Rough figures, taken from calculations and perturbed at random

Task: estimate the approximate HSE06 result for the Hf_In-V_In pair in the -2 charge state in In2O3 (Ia-3) (bixbyite).
Answer: energy barrier for diffusion (excluding formation) (in all three dimensions) 3.04 eV

Task: estimate the approximate HSE06 result for mobile interstitial As, q = +5 in SnO2 (P42/mnm) (rutile).
Answer: long-range migration barrier (along [0 0 1]) 1.14 eV

Q: What does approximate HSE06 give for C on the O site paired with a O vacancy, q = -2 in Y2O3 (bixbyite) (remark: At the highest saddle the closed shell isn't the lowest electronic state)?
A: The rate-limiting migration barrier (in all three dimensions) is 2.81 eV.

Task: estimate the approximate HSE06 result for the +5 state of the interstitial Ta atom in BeO (wurtzite) (remark: r2SCAN's barrier changed by +0.32 eV from the smaller supercell to the larger, so it may not be converged in the cell's size; In r2SCAN another form that isn't compact lies up to 0.2 eV below the one that the barrier counts from).
Answer: energy barrier for diffusion (excluding formation) (within the (0 0 1) plane) 1.81 eV

Task: estimate the approximate r2SCAN result for Si_W–V_W pair in W (bcc).
Answer: migration enthalpy (in all three dimensions) 2.04 eV

Q: What does approximate HSE06 give for Mo migration by the interstitial mechanism in Si (Fd-3m) (diamond-cubic, charge 0) (remark: At the highest saddle the closed shell isn't the lowest electronic state; If the spin changes on the way, to 2 unpaired electrons, the barrier in r2SCAN could be as low as 2.26 eV; If the spin changes on the way, to 2 unpaired electrons, the barrier in HSE06 could be as low as 2.20 eV; If the spin changes on the way, to 4 unpaired electrons, the barrier in r2SCAN in the smaller cell could be as low as 2.32 eV)?
A: The migration energy (in all three dimensions) is 2.66 eV.

Q: What does approximate r2SCAN give for the Ga interstitial with charge +1 in HfSiO4 (zircon-type)?
A: The energy barrier for diffusion (excluding formation) (along [0 0 1]) is 0.21 eV.

Task: estimate the approximate HSE06 result for Hf on the Ti site paired with a Ti vacancy, q = -4 in anatase TiO2 (remark: The r2SCAN search in 216 sites also met a path whose top is at only about 2.3 eV).
Answer: migration barrier (within the (1 0 -1) plane) 2.87 eV

Q: What does approximate r2SCAN give for the +2 state of Mo on interstitial sites in GeO2 (P3121) (α-quartz, unpaired electrons: 2)?
A: The migration barrier (along [0 0 1]) is 1.06 eV.

Task: estimate the approximate r2SCAN result for Cu on Zr moving with a neighbouring V_Zr in rock-salt ZrN.
Answer: migration barrier (in all three dimensions) 3.34 eV

Q: What does approximate r2SCAN give for the Si_Ga-V_Ga pair in charge state -2 in β-Ga2O3 (remark: r2SCAN's barrier changed by +0.40 eV from the smaller supercell to the larger, so it may not be converged in the cell's size)?
A: The migration barrier (within the (1 0 0) plane) is 3.41 eV.

Task: estimate the approximate HSE06 result for Pt_int [0] in rhombohedral LaAlO3.
Answer: hopping barrier for long-range diffusion (in all three dimensions) 1.1 eV

Q: What does approximate r2SCAN give for chlorine hopping via vacancies in Y3Al5O12 (Ia-3d) (garnet, on O's site, paired with a vacancy of O, charge +1) (remark: At the highest saddle the closed shell isn't the lowest electronic state)?
A: The kinetic barrier to long-range diffusion (in all three dimensions) is 4.15 eV.

Q: What does approximate HSE06 give for the -1 state of P_As bound to a nearest-neighbour As vacancy in AlAs (zinc-blende)?
A: The migration enthalpy (in all three dimensions) is 2.77 eV.

Q: What does approximate HSE06 give for the He interstitial carrying total charge 0 in BAs (F-43m) (zinc-blende)?
A: The energy barrier for diffusion (excluding formation) (in all three dimensions) is 1.19 eV.

Task: estimate the approximate r2SCAN result for the interstitial O atom in the 0 charge state in MoS2 (P63/mmc) (bulk 2H).
Answer: activation energy for migration (within the (0 0 1) plane) 1.57 eV